Estimates, from a fitted model

Columns: ML-estimated elastic constant C11 [GPa]; ML-estimated point of fusion [K]
Ta0.1W0.9, 508 3400
Fe0.36Ta0.64, 360 2100
GaVO4, 223 1300
GeC (No. 186), 438 2000
SrNi2B2C, 251 1700
Y0.04Hf0.96O1.909, 386 2700
Li0.73Fe1.27OHSe, 87 1000
Nb0.9Ta0.1N0.98, 642 2700